A fitted model's guesses for possibly hypothetical materials

When InAs0.875Sb0.125/In0.25Al0.75As0.25Sb0.75 on InAs(001) is calculated with ML-HSE06 + spin-orbit coupling (remark: this method failed a lab check), the conduction band lineup (second layer measured from the first layer) is 1.35 eV.
When the Ge–Zn$_{0.3125}$Mg$_{0.6875}$S$_{0.5}$Se$_{0.5}$ heterointerface on AlAs$_{0.75}$P$_{0.25}$(110) is calculated with ML-HSE06 + spin-orbit coupling (remark: this method failed a lab check), the conduction band lineup (second layer measured from the first layer) is 0.27 eV.
We ran ML-HSE06 + spin-orbit coupling on the Cd$_{0.625}$Zn$_{0.375}$S–Ga$_{0.3125}$Al$_{0.6875}$As heterointerface on GaAs(001) (remark: this method failed a lab check) and found that its conduction band lineup (second layer measured from the first layer) is 0.76 eV.
We ran ML-HSE06 + spin-orbit coupling on Al0.125Ga0.875As/AlAs0.25P0.75 on Si0.1875Ge0.8125(001) (remark: this method failed a lab check) and found that its conduction band lineup (second layer measured from the first layer) is -0.36 eV.
When the Ge–Ge$_{0.34375}$Si$_{0.65625}$ heterointerface on Si(001) is calculated with ML-HSE06 + spin-orbit coupling (remark: this method failed a lab check), the conduction band lineup (second layer measured from the first layer) is -0.28 eV.
We ran ML-HSE06 + spin-orbit coupling on AlAs0.5625P0.4375/ZnSe on GaAs(110) (remark: this method failed a lab check) and found that its conduction band lineup (second layer measured from the first layer) is -0.04 eV.
When the Zn$_{0.25}$Mg$_{0.75}$S$_{0.1875}$Se$_{0.8125}$–In$_{0.25}$Al$_{0.6875}$Ga$_{0.0625}$As heterointerface on InP(001) is calculated with ML-HSE06 + spin-orbit coupling (remark: this method failed a lab check), the conduction band lineup (second layer measured from the first layer) is -0.02 eV.
We ran ML-HSE06 + spin-orbit coupling on GaP/GaAs on GaP(001) (remark: this method failed a lab check) and found that its conduction band lineup (second layer measured from the first layer) is -0.07 eV.
When In0.5Ga0.5As/In0.3125Al0.6875As0.125P0.875 on In0.25Al0.75As(001) is calculated with ML-HSE06 + spin-orbit coupling (remark: this method failed a lab check), the conduction band lineup (second layer measured from the first layer) is 0.45 eV.
When the Ga$_{0.875}$In$_{0.125}$As–In$_{0.5625}$Ga$_{0.4375}$As$_{0.625}$P$_{0.375}$ heterointerface on In$_{0.4375}$Ga$_{0.5625}$P(001) is calculated with ML-HSE06 + spin-orbit coupling (remark: this method failed a lab check), the conduction band lineup (second layer measured from the first layer) is -0.06 eV.
When GaAs0.125P0.5Sb0.375/GaAs0.875P0.125 on Si0.03Ge0.97(001) is calculated with ML-HSE06 + spin-orbit coupling (remark: this method failed a lab check), the conduction band lineup (second layer measured from the first layer) is -0.31 eV.
We ran ML-HSE06 + spin-orbit coupling on the GaAs–Mg$_{0.625}$Zn$_{0.375}$S heterointerface on InP(001) (remark: this method failed a lab check) and found that its conduction band lineup (second layer measured from the first layer) is 0.67 eV.
We ran ML-HSE06 + spin-orbit coupling on the In$_{0.5625}$Al$_{0.0625}$Ga$_{0.375}$As–Ga$_{0.5625}$In$_{0.4375}$P heterointerface on GaAs(001) (remark: this method failed a lab check) and found that its conduction band lineup (second layer measured from the first layer) is 0.57 eV.
We ran ML-HSE06 + spin-orbit coupling on the InAs–ZnTe$_{0.5625}$S$_{0.4375}$ heterointerface on InAs$_{0.625}$P$_{0.375}$(001) (remark: this method failed a lab check) and found that its conduction band lineup (second layer measured from the first layer) is 1.10 eV.
We ran ML-HSE06 + spin-orbit coupling on In0.4375Al0.5Ga0.0625As/GaAs on In0.4375Al0.5625As(110) (remark: this method failed a lab check) and found that its conduction band lineup (second layer measured from the first layer) is -0.43 eV.
When the Hg$_{0.25}$Cd$_{0.75}$S$_{0.8125}$Se$_{0.1875}$–Al$_{0.125}$Ga$_{0.875}$As$_{0.75}$P$_{0.25}$ heterointerface on In$_{0.25}$Al$_{0.75}$As(001) is calculated with ML-HSE06 + spin-orbit coupling (remark: this method failed a lab check), the conduction band lineup (second layer measured from the first layer) is 0.90 eV.